Estimated by a model fitted to DFT

| Crystal | Space group | System | Theory | Remark | Result |
|---|---|---|---|---|---|
| ordered zinc-blende In0.5Ga0.5As | P-4m2, no. 115 | He interstitial migration, doubly positive | ML-estimated HSE | - | migration barrier 0.83 eV |
| ferroelectric orthorhombic hafnia | - | Li(Hf)–V(O) | ML-HSE | shallow levels aren't counted | (1-/2-) double acceptor level below the conduction band 1.31 eV |
| tetragonal SrTiO3 | I4/mcm | Si on Sr's site next to interstitial Fe | ML-predicted HSE | shallow levels aren't counted | donor ionization energy (1+/0) 0.16 eV |
| IGZO | P2/m, no. 10 | complex of the Li interstitial and the vanadium interstitial, long-range-ordered alloy | ML-HSE | - | E_b (positive = bound) for neutral pair from neutral constituents 0.27 eV |
| boron nitride | F-43m, no. 216 | Hf(B)–O(i) | surrogate HSE | - | E_b (positive = bound) for (Hf(B)–O(i))^{1+} formed from Hf(B)^{1+} + O(i)^{0} 0.98 eV |
| diamond-cubic germanium | - | Al(Ge)–C(i) | surrogate HSE | - | E_b (positive = bound) for (Al(Ge)–C(i))^{1-} formed from Al(Ge)^{1-} + C(i)^{0} 0.61 eV |
| hexagonal lanthana | P-3m1, no. 164 | Ga(O)–Co(i) | estimated HSE | - | E_b (positive = bound) for (Ga(O)–Co(i))^{1+} formed from Ga(O)^{0} + Co(i)^{1+} 0.86 eV |
| rutile germania | - | complex of a Hf-on-Ge substitution and the vanadium interstitial | surrogate HSE | - | E_b (positive = bound) for E_F at the VBM 0.26 eV |
| 3C-silicon carbide | - | O(C)–Cu(i) | ML-HSE | shallow levels aren't counted | (3+/1+) transition level above the valence band 0.63 eV |
| GaP | F-43m | C migration by the vacancy mechanism, zinc-blende, on P's site, paired with a vacancy of P, charge +2 | ML-estimated r²SCAN | - | migration barrier 2.55 eV |
| TiO2 | P42/mnm | Sb migration by the interstitial mechanism, rutile, charge +1 | surrogate r²SCAN | - | migration barrier 1.14 eV |
| θ-aluminum oxide | C2/m, no. 12 | P interstitial migration, triply positive | ML-predicted r²SCAN | - | migration barrier 1.92 eV |
| hafnon (hafnium orthosilicate) | - | Al(Si)–Sr(Hf) | ML-predicted HSE | shallow levels aren't counted | (1-/2-) double acceptor level above the valence band 1.51 eV |
| bixbyite indium(III) oxide | Ia-3, no. 206 | Be(In)–V(O) | ML-HSE | - | E_b (positive = bound) for neutral pair from neutral constituents 3.12 eV |
| CaF2 | Fm-3m | N on F's site next to interstitial F | surrogate HSE | - | E_b (positive = bound) for (N(F)–F(i))^{1+} formed from N(F)^{2+} + F(i)^{1-} 3.17 eV |
| α-gallium(III) nitride | - | H(i)–Ni(i) | surrogate HSE | - | E_b (positive = bound) for neutral pair from neutral constituents 0.7 eV |
| TaN | P-6m2 | Zn migration by the vacancy mechanism, WC-type, on N's site, paired with a vacancy of N | ML-r²SCAN | - | migration barrier 4.91 eV |
| zinc-blende ZnS | F-43m, no. 216 | N–vacancy pair moving on the S sublattice, net charge 0 | ML-predicted r²SCAN | - | migration barrier 2.42 eV |
| zircon-type ZrSiO4 | - | In(Zr)–N(O) | ML-HSE | - | E_b (positive = bound) for (In(Zr)–N(O))^{1-} formed from In(Zr)^{1-} + N(O)^{0} 0.14 eV |
| zinc-blende cadmium telluride | F-43m, no. 216 | Co interstitial migration, doubly positive | estimated r²SCAN | - | migration barrier 0.45 eV |
| zinc-blende indium(III) phosphide | - | Be(i)–K(i) | estimated HSE | shallow levels aren't counted | (3+/1+) transition level above the valence band 0.94 eV |
| ZrO2 | P21/c | Si migration by the interstitial mechanism, monoclinic, charge -2 | ML-HSE | - | migration barrier 2.02 eV |
| rhombohedral LAO | - | F(O)–Cu(i) | ML-HSE | - | E_b (positive = bound) for (F(O)–Cu(i))^{3+} formed from F(O)^{1+} + Cu(i)^{2+} -0.26 eV |
| β-Ga2O3 | C2/m | Te on O's site next to a vacancy of O | surrogate HSE | - | E_b (positive = bound) for neutral pair from neutral constituents 0.64 eV |
| diamond cubic Si | Fd-3m | W on Si's site next to interstitial C | estimated HSE | - | E_b (positive = bound) for (W(Si)–C(i))^{0} formed from W(Si)^{0} + C(i)^{0} 1.82 eV |
| MgO | Fm-3m | Li on Mg's site next to S on O's site | surrogate HSE | - | E_b (positive = bound) for (Li(Mg)–S(O))^{1+} formed from Li(Mg)^{1-} + S(O)^{2+} 1.76 eV |
| ZnTe | - | tellurium vacancy adjacent to a boron-on-zinc substitution | ML-estimated HSE | shallow levels aren't counted | (3+/1+) transition level above the valence band 0.69 eV |
| zinc-blende boron arsenide | F-43m, no. 216 | Sb interstitial migration, triply positive | ML-estimated HSE | - | migration barrier 2.71 eV |
| Cu2O | Pn-3m | Ga on O's site next to a vacancy of O | estimated HSE | - | E_b (positive = bound) for E_F at the VBM 0.56 eV |
| rutile SnO2 | P42/mnm | Mg on Sn's site next to P on O's site | surrogate HSE | - | E_b (positive = bound) for neutral pair from neutral constituents 3.7 eV |
| alpha-quartz SiO2 | P3221 | S on O's site next to interstitial Cr | ML-estimated HSE | shallow levels aren't counted | (1+/0) donor level above the valence band 4.66 eV |
| wurtzite AlN | P63mc | Mn on Al's site next to S on N's site | ML-predicted HSE | - | E_b (positive = bound) for (Mn(Al)–S(N))^{1+} formed from Mn(Al)^{0} + S(N)^{1+} 0.52 eV |